{"formula": "amorphous Zn67Se31Ga2 oxide", "xc": "ML-r²SCAN+rVV10", "remark": "a learned potential made the glass", "Young's modulus [GPa]": 67}
{"formula": "a-HfO₂-Al₂O₃-GeO₂-SnO₂ (molar ratio 40.2:18.3:34.3:7.1)", "xc": "ML-r²SCAN+rVV10", "remark": "a learned potential made the glass", "Young's modulus [GPa]": 123}
{"formula": "amorphous Si59B22C10N9 at 2.683 g/cm³", "xc": "ML-r²SCAN+rVV10", "remark": "a learned potential made the glass", "Young's modulus [GPa]": 179}
{"formula": "a-SiO₂-Y₂O₃-Al₂O₃-B₂O₃ (molar ratio 71:11.6:11:6.5)", "xc": "ML-r²SCAN+rVV10", "remark": "a learned potential made the glass", "Young's modulus [GPa]": 76}